Learned estimates of DFT results (not calculations):

When Mg<sub>2</sub>Pd<sub>2</sub>InGa (space group No. 107) is calculated with ML-r2SCAN meta-GGA, the estimated electronic band gap is 0.00 eV.

We ran ML-r2SCAN meta-GGA on a neutral vacant O site (Va<sub>O</sub>) in Rb<sub>6</sub>ZrGa<sub>6</sub>Ge<sub>7</sub>H<sub>18</sub>O<sub>37</sub> (space group No. 14) (at the O-rich extreme) and found that its defect formation energy is 2.53 eV.

We ran ML-r2SCAN with HSE06 band edges on the ScB<sub>2</sub>–InAlAs<sub>2</sub>(110) interface (remark: this method failed a lab check) and found that its n-type barrier height is 0.49 eV.

We ran ML-r2SCAN+D3 on amorphous Ge16Se19Ga19S46 (remark: a learned potential made the glass) and found that its formation energy E<sub>f</sub> is -0.43 eV atom⁻¹.

We ran ML-r2SCAN meta-GGA on the (110) facet of Fe<sub>2</sub>Rh<sub>2</sub>H (space group No. 64) and found that its work function Φ is 4.50 eV.

When K<sub>4</sub>ZnAs<sub>2</sub> (space group No. 166) is calculated with ML-r2SCAN and r2SCAN+rVV10, the static dielectric constant κ is 7.6.

When Fd-3m ZrMo2(110) on F-43m ZnS(110) is calculated with ML-r2SCAN+rVV10 with HSE06 band edges (remark: this method failed a lab check), the n-type barrier height is 1.11 eV.

We ran ML-r2SCAN meta-GGA on the Bi<sub>3</sub>Pt/a-Al<sub>2</sub>O<sub>3</sub> interface (remark: a learned potential made the glass; this method failed a lab check) and found that its metal gate effective work function is 4.27 eV.